Surrogate-model predictions

gallium nitride, ($\mathrm{Ge_{Ga}}$ + $\mathrm{Ga_{i}}$) complex by ML-DFT-HSE06 (remark: shallow levels aren't counted) => (+2/0) defect level below the bottom of the conduction band 0.3 eV
baddeleyite (zirconia), ($\mathrm{Ca_{Zr}}$ + $\mathrm{Ni_{Zr}}$) complex by surrogate DFT-HSE06 => E$_b$ for $\mathrm{Ca_{Zr}}$′′ + $\mathrm{Ni_{Zr}}^{×}$ ⇌ ($\mathrm{Ca_{Zr}}$-$\mathrm{Ni_{Zr}}$)′′ (energy cost of separating the pair) 0.56 eV